Estimates for ideal, clean interfaces

We ran ML-estimated r2SCAN+rVV10 on a tetragonal TaTe$_{4}$ (110)/β-Mn-type Mo$_{3}$Al$_{2}$C (110) junction and found that its work of separation is 1.7 J/m².
We ran ML-estimated r2SCAN+rVV10 on Fm-3m NdSb(100) on Fm-3m PbTe(110) (remark: this method failed a lab check: work of separation) and found that its work of separation is 0.6 J/m².
We ran ML-estimated r2SCAN+rVV10 on a cubic TlBr (110)/rock-salt LuN (100) junction and found that its work of separation is 0.6 J/m².
When a M'-GdTaO$_{4}$ (001)/orthorhombic PdSe$_{2}$ (001) junction is calculated with ML-estimated r2SCAN+rVV10, the work of separation is 0.3 J/m².
We ran ML-estimated r2SCAN+rVV10 on a cubic AuZn (100)/tetragonal TaP (103) junction and found that its work of separation is 2.1 J/m².
When an orthorhombic Hf$_{3}$AlN (001)/fluorite CaF$_{2}$ (110) junction is calculated with ML-estimated r2SCAN+rVV10 (remark: this method failed a lab check: work of separation), the work of separation is 1 J/m².
We ran ML-estimated r2SCAN+rVV10 on Fm-3m Ni(111) on Pnnm CaBr2(110) (remark: this method failed a lab check: work of separation) and found that its work of separation is 0.5 J/m².
We ran ML-estimated r2SCAN+rVV10 on a tetragonal BaNb$_{4}$O$_{6}$ (001)/tetragonal CdSiAs$_{2}$ (101) junction (remark: this method failed a lab check: work of separation) and found that its work of separation is 0.6 J/m².
We ran ML-estimated r2SCAN+rVV10 on a cubic TiRu (110)/MoSi2-type OsAl$_{2}$ (001) junction (remark: this method failed a lab check: work of separation) and found that its work of separation is 3.9 J/m².
We ran ML-estimated r2SCAN+rVV10 on a hexagonal La (0001)/tetragonal CoSn$_{2}$ (101) junction and found that its work of separation is 2.4 J/m².
We ran ML-estimated r2SCAN+rVV10 on a CrB-type NiB (110)/orthorhombic ZrPtGe (001) junction and found that its work of separation is 3.5 J/m².
We ran ML-estimated r2SCAN+rVV10 on Cmcm Sr2Ta2O7(010) on Pm-3m KZnF3(100) and found that its work of separation is 1 J/m².
When a 1T-PtTe$_{2}$ (0001)/CsCl-type TbZn (110) junction is calculated with ML-estimated r2SCAN+rVV10, the work of separation is 1.6 J/m².
We ran ML-estimated r2SCAN+rVV10 on I-42m Cu2ZnGeS4(110) on an I-42d CuInS2(110) substrate and found that its work of separation is 0.8 J/m².
When an orthorhombic Ir$_{2}$Si (010)/cubic Sc$_{3}$InN (100) junction is calculated with ML-estimated r2SCAN+rVV10, the work of separation is 4 J/m².
When a Heusler Co$_{2}$FeSi (111)/hexagonal PbI$_{2}$ (0001) [4H polytype] junction is calculated with ML-estimated r2SCAN+rVV10 (remark: this method failed a lab check: work of separation), the work of separation is 0.9 J/m².
When a hexagonal LiPd (10$\bar{1}$1)/cubic Co$_{2}$MnSi (110) junction is calculated with ML-estimated r2SCAN+rVV10, the work of separation is 2.9 J/m².
We ran ML-estimated r2SCAN+rVV10 on a bcc Mo (111)/chalcopyrite-type CuPN$_{2}$ (100) junction (remark: this method failed a lab check: work of separation) and found that its work of separation is 4.2 J/m².
When a cubic Si (110)/trigonal BaMg$_{2}$P$_{2}$ (0001) junction is calculated with ML-estimated r2SCAN+rVV10, the work of separation is 1.2 J/m².
When Fm-3m Al(100) on R-3 ZnSnF6(11-20) is calculated with ML-estimated r2SCAN+rVV10 (remark: this method failed a lab check: work of separation), the work of separation is 1.3 J/m².
We ran ML-estimated r2SCAN+rVV10 on a tetragonal CuAl$_{2}$ (110)/tetragonal TiAl$_{3}$ (101) junction and found that its work of separation is 2.9 J/m².
When a cubic Fe (110)/Mn5Si3-type Y$_{5}$Si$_{3}$ (10$\bar{1}$0) junction is calculated with ML-estimated r2SCAN+rVV10, the work of separation is 3.5 J/m².
When Fm-3m LiI(111) on R-3 NiTiO3(0001) is calculated with ML-estimated r2SCAN+rVV10, the work of separation is 1.1 J/m².
When Pm-3m YPd3(100) on F-43m GaAs(100) is calculated with ML-estimated r2SCAN+rVV10 (remark: this method failed a lab check: work of separation), the work of separation is 2.9 J/m².
When an orthorhombic FeSe$_{2}$ (010)/trigonal CaMg$_{2}$Sb$_{2}$ (10$\bar{1}$1) junction is calculated with ML-estimated r2SCAN+rVV10, the work of separation is 0.5 J/m².
We ran ML-estimated r2SCAN+rVV10 on a D03 Fe$_{3}$Si (110)/rhombohedral KLuS$_{2}$ (0001) junction (remark: this method failed a lab check: work of separation) and found that its work of separation is 0.3 J/m².
When Ga(010) on ZrO2-ended BaZrO3(001) (cubic perovskite structure) is calculated with ML-estimated r2SCAN+rVV10 (remark: this method failed a lab check: a work of adhesion's change between two substrates), the work of separation is 0.8 J/m².
We ran ML-estimated r2SCAN+rVV10 on a cubic Li$_{2}$S (111)/fluorite CaF$_{2}$ (110) junction and found that its work of separation is 0.6 J/m².
When Pm-3m NbO(110) on Ima2 Ca2Al2O5(010) is calculated with ML-estimated r2SCAN+rVV10 (remark: this method failed a lab check: work of separation), the work of separation is 1.7 J/m².
When a trigonal Ag$_{2}$F (10$\bar{1}$0)/tetragonal Ga$_{2}$Te$_{5}$ (121) junction is calculated with ML-estimated r2SCAN+rVV10 (remark: this method failed a lab check: work of separation), the work of separation is 1 J/m².
We ran ML-estimated r2SCAN+rVV10 on a tetragonal PaAs$_{2}$ (001)/perovskite CaSnO$_{3}$ (010) junction (remark: this method failed a lab check: work of separation) and found that its work of separation is 2.2 J/m².
We ran ML-estimated r2SCAN+rVV10 on a tetragonal HfSiS (001)/tetragonal FePt (101) junction and found that its work of separation is 1.4 J/m².